Values estimated by a neural network for possibly hypothetical materials

[ML-r²SCAN+rVV10] a-Ge₀.₃Te₀.₀₈Se₀.₆₂ (remark: a learned potential made the glass): elastic modulus = 15 GPa
[ML-r²SCAN+rVV10] amorphous Si92P4Al4 oxide (remark: a learned potential made the glass): elastic modulus = 68 GPa
[ML-r²SCAN+rVV10] a-La₀.₆₇Ba₀.₂₂Ca₀.₁₁O₁.₃₃₅ (remark: a learned potential made the glass): elastic modulus = 60 GPa
[ML-r²SCAN] amorphous Ge45Y36Au9Cu10 (remark: a learned potential made the glass; the modulus is about 15% above a fully relaxed glass's): elastic modulus = 74 GPa
[ML-r²SCAN+rVV10] a-Zn₀.₃₃N₀.₁₆H₀.₅₁ (density 2.366 g/cm³) (remark: a learned potential made the glass): elastic modulus = 134 GPa
[ML-r²SCAN+rVV10] a-Zr–B (20 at.% Zr and 80 at.% B, density 2.282 g/cm³) (remark: a learned potential made the glass): elastic modulus = 257 GPa
[ML-r²SCAN+rVV10] a-Si–B–C (8 at.% Si, 49 at.% B and 43 at.% C, density 2.527 g/cm³) (remark: a learned potential made the glass): elastic modulus = 311 GPa
[ML-r²SCAN+rVV10] a-Zn₀.₅₄Ge₀.₂₄Nb₀.₁₈Al₀.₀₄O₁.₅₃ (remark: a learned potential made the glass): elastic modulus = 83 GPa
[ML-r²SCAN+rVV10] amorphous Hf75W25 oxide (remark: a learned potential made the glass): elastic modulus = 102 GPa
[ML-r²SCAN+rVV10] amorphous Sb17In5Ga78 (remark: a learned potential made the glass): elastic modulus = 59 GPa
[ML-r²SCAN+rVV10] amorphous Sb66As13Se21 (remark: a learned potential made the glass): elastic modulus = 29 GPa
[ML-r²SCAN] Co₀.₅₁Ni₀.₂₁B₀.₂₈ metallic glass (remark: a learned potential made the glass; the modulus is about 15% above a fully relaxed glass's): elastic modulus = 180 GPa
[ML-r²SCAN+rVV10] a-HfAlOxNy (Hf:Al = 87:13, O:N = 78:22) (remark: a learned potential made the glass): elastic modulus = 161 GPa
[ML-r²SCAN+rVV10] amorphous Zn44Sn36Ti10In10 oxide (remark: a learned potential made the glass): elastic modulus = 114 GPa
[ML-r²SCAN+rVV10] a-Ga₀.₂₄Ge₀.₃₂Te₀.₁₁S₀.₃₃ (remark: a learned potential made the glass): elastic modulus = 49 GPa
[ML-r²SCAN+rVV10] a-La₀.₅₇Al₀.₂₃Hf₀.₂O₁.₆ (remark: a learned potential made the glass): elastic modulus = 96 GPa